Machine-learning estimates, not calculations

compound  theory  work of separation [J/m²]
Pmna PdP2O6(010) on P4/nmm BaHfN2(001)  ML-estimated r2SCAN+rVV10  1.16
film of orthorhombic CuSe₂ (010) on rhombohedral SrSn₂As₂ (0001)  ML-estimated r2SCAN+rVV10  0.4